formula & symmetry & method & ionization potential [eV] \\
\hline
Rb$_2$PbS$_3$(110) slab & Cmcm, no. 63 & ML-DFT (r2SCAN) & 4.3 \\